Estimates, from a fitted model

# ML-estimated lattice constant a [nm]; ML-estimated polycrystalline bulk modulus [GPa]; ML-estimated Debye temperature Θ_D [K]; ML-estimated shear modulus [GPa]
rhombohedral CrNbSi0.4C1.6 (space group R-3m) = 0.315, 226, 606, 134
La0.96Ho0.04 (space group P63/mmc) = 0.471, 27.8, 147, 14.5
cubic Mo4Pd2Si (space group Fd-3m) = 1.02, 253, 352, 89
tetragonal La2Ni2Si (space group P42/mnm) = 0.71, 75, 230, 25.2
tetragonal AgBaSb2 (space group P4/nmm) = 0.473, 43.7, 218, 24.6
KCaTeO3F (space group P-6m2) = 0.610, 39.1, 282, 20.1
Re0.4Si3Mo4.6 (space group I4/mcm) = 1.00, 246, 515, 124
Ga8HfMn4 (space group I4/mmm) = 0.73, 104, 345, 64
Lu2O2CN2 (space group P-3m1) = 0.375, 136, 294, 35.2
tetragonal Mg2N0.85Ag0.15F (space group I41/amd) = 0.480, 105, 627, 72
cubic Nb0.78V0.22C (space group Fm-3m) = 0.471, 296, 789, 204
tetragonal Ca2O16Si7 (space group P-4b2) = 0.91, 140, 665, 60
YPdGe (space group P-62m) = 0.70, 113, 305, 55
cubic Al6ErTb (space group Pm-3m) = 0.447, 79, 406, 58
cubic CuSi2 (space group Fd-3m) = 0.64, 114, 466, 53
tetragonal Li2Eu1.4Sm0.05Ta3O10 (space group I4/mmm) = 0.406, 129, 422, 78